ML-r²SCAN+rVV10 with HSE06 band edges gives I4/mmm Ba2HfS4(101) on Pbcm TlF(001) an E_v(Ba2HfS4) - E_v(TlF) of 1.25 eV. ML-HSE06 predicts that the Sr3Ta3ZnCo9O24 (010) surface (Pna21, no. 33) (from the bulk band edges) has an ionization potential (IP) of 6.29 eV. ML-r²SCAN+rVV10 with HSE06 band edges gives the CsPbBr3 (010) (Pnma)/SrS2 (001) (I4/mcm) heterojunction an E_v(CsPbBr3) - E_v(SrS2) of -0.16 eV. ML-HSE06 + SOC gives the junction between Zn0.625Cd0.375Te and Zn0.75Cd0.25Te, (001) orientation, at the in-plane lattice constant of GaSb (remark: this method failed a lab check) an E_v(Zn0.625Cd0.375Te) - E_v(Zn0.75Cd0.25Te) of 0.03 eV.